Properties predicted by machine learning for known or invented materials:

- Rb3Sm3Lu2Mo9O36 in Pbcn, (021) surface: ML-r2SCAN (remark: 4f levels left out) IP 7.15 eV
- strontium magnesium arsenide Sr2MgAs2 in No. 36: ML-HSE06 high-frequency dielectric constant 7.32
- lithium perchlorate(010) in No. 62: ML-r2SCAN surface energy σ 0.20 J m⁻²
- CuPd(110)/β-silicon nitride-structured Si3N4(0001) stack: ML-r2SCAN+rVV10 (remark: this method failed a lab check) work of separation (WoS) 2.05 J m⁻²
- AlSb0.3125P0.6875/GaP0.25As0.75 heterostructure, (110) orientation, at the in-plane lattice constant of GaAs: ML-HSE06 + spin-orbit coupling (remark: this method failed a lab check) valence-band edge of the first layer above that of the second layer -0.12 eV
- tin titanium oxide SnTiO4 in No. 65: ML-r2SCAN+rVV10 bulk modulus 226 GPa
- Y-Rh compound YRh3 in No. 221, (210)-oriented surface: ML-r2SCAN work function φ 3.83 eV
- cesium strontium technetium oxide CsSrTcO7 in No. 2: ML-r2SCAN+U+rVV10 E_f -1.74 eV/atom